Surrogate-model predictions (not simulated directly).

[ML-r2SCAN meta-GGA] triclinic P₂Ra₂S₆ [P1̄, triclinic]: clamped-ion permittivity ε∞ computed with the r2SCAN functional = 4.5